compound & symmetry & method & elastic shear modulus [GPa] \\
\hline
HoNiGa5 & P4/mmm & ML-DFT-r2SCAN & 51 \\
Ca3Gd3Mo4O17 & R-3m & ML-DFT-r2SCAN & 84 \\
Sr$_{3}$GaAs$_{3}$ & Pnma & ML-DFT-r2SCAN & 26.6 \\
Hf4ScSnC4 & P63mc & ML-DFT-r2SCAN & 132 \\